MoP(10-11) on InP(110) was studied in ML-r2SCAN+rVV10 (remark: this method failed a lab check), where its work of separation per unit area equals 2.00 J/m².
ThSeS (space group P-62m) was studied in ML-r2SCAN meta-GGA, where its B_0 equals 97 GPa.
Within ML-r2SCAN meta-GGA, the dilute limit of Ru doping in wolfram is found to have a dissolution energy from the elemental solute of 0.86 eV.
PdCu on CdZnTe2(110) was studied in ML-r2SCAN with HSE06 band edges (remark: this method failed a lab check), where its electron Schottky barrier equals 0.61 eV.
Within ML-r2SCAN meta-GGA, the a-Al2O3/Pt3Cu interface (remark: a learned potential made the glass; this method failed a lab check) is found to have an effective work function (EWF) of 5.16 eV.
Within an ML model of a dielectric-dependent hybrid+SOC, the β-Al0.5In0.25Ga1.25O3/β-(Al0.75In0.25)2O3 interface on a (−201) β-Ga2O3 substrate (remark: this method failed a lab check) is found to have a CBO (β-Al1.5In0.5O3 − β-Al0.5In0.25Ga1.25O3) of 0.73 eV.
the a-Al2O3/crystalline Y3VN4 interface, with 4.5 interfacial O atoms per nm² was studied in ML-r2SCAN meta-GGA (remark: a learned potential made the glass), where its unrelaxed work of separation equals 3.91 J/m².
monolayer GaSe on Bi(01-12) was studied in ML-r2SCAN+rVV10, where its unrelaxed work of separation W_sep equals 0.28 J/m².